SrSbHo sample notes — ML-estimated melting temperature should be 1792 kelvins.
PrLiO2 sample notes — ML-estimated melting temperature should be 1849 kelvins.
Rb2SiZnTe4 sample notes — ML-estimated melting temperature should be 1041 kelvins.
Fe2CuGe6Sb2O21 sample notes — ML-estimated melting temperature should be 1583 kelvins.
GaCd sample notes — ML-estimated melting temperature should be 369 kelvins.
SnGeO3 sample notes — ML-estimated melting temperature should be 1034 kelvins.